Approximate values from a learned model for known or invented materials

We ran ML-r2SCAN+rVV10 on the tungsten(110)/magnesium gallate (001) interface (remark: this method failed a lab check) and found that its interface separation energy is 1.31 J m-2.